Surrogate-model predictions

bulk hexagonal BN, interstitial B next to interstitial Fe
functional: ML-estimated HSE06
binding energy at E_F = the conduction band's bottom: 2.83 eV

wurtzite AlN, Sr on Al's site next to interstitial Co
functional: ML-HSE06
binding energy of the complex formed via Sr_Al(0) + Co_i(+2) → Sr_Al–Co_i(+2): 1.29 eV

β-Ga2O3, substitutional Ca on the Ga site as a nearest neighbour of the Mg-on-Ga substitution
functional: ML-predicted HSE06
binding energy (positive if they attract) (Ca_Ga(-1) + Mg_Ga(0) → Ca_Ga–Mg_Ga(-1)): 0.22 eV

α-Al2O3, nearest-neighbor pair of a Ta atom occupying an Al site and a Lu atom occupying an Al site
functional: ML-HSE06
reaction energy gain for Lu_Al(0) + Ta_Al(+2) → Lu_Al–Ta_Al(+2): 0.17 eV

4H-SiC, nearest-neighbor pair of an extra, interstitial N atom and a Be atom occupying a Si site
functional: estimated HSE06
binding energy (positive if they attract) (Fermi level at the valence band's top): 3.29 eV

InGaZnO4 (space group P2/m), Ca_Zn-V_Zn pair, an ordered alloy
functional: ML-HSE06
Fermi-level-dependent binding energy at the valence band's top: 0.34 eV

zinc-blende InP, single Re atom replacing In adjacent to the Sn_In substitutional defect
functional: ML-estimated HSE06
energy gain upon Re_In(+2) + Sn_In(+1) → Re_In–Sn_In(+3): -0.55 eV

polar orthorhombic HfO2 (space group Pca21), Lu_Hf-W_Hf pair
functional: ML-HSE06
binding energy evaluated at the conduction band's bottom: -0.57 eV

zinc-blende GaP (space group F-43m), C_P-Ta_Ga complex
functional: ML-estimated HSE06
charge-conserving binding energy for C_P(-1) + Ta_Ga(0) → C_P–Ta_Ga(-1): 0.13 eV

bixbyite In2O3 (space group Ia-3), manganese atom occupying an indium site beside a fluorine atom occupying an oxygen site
functional: ML-HSE06
charge-conserving binding energy for F_O(+1) + Mn_In(0) → F_O–Mn_In(+1): 0.12 eV

C (space group Fd-3m), N on C's site next to interstitial vanadium (V, which isn't a vacancy)
functional: ML-HSE
pairing energy for (N_C–vanadium_i)⁰ from N_C⁰ + vanadium_i⁰ (> 0 is attractive): 3.8 eV

α-quartz SiO2, vacancy on the Si sublattice with Sn at a site normally held by Si as its nearest neighbour
functional: surrogate HSE06
binding energy with the Fermi level at the valence band's top: 2.55 eV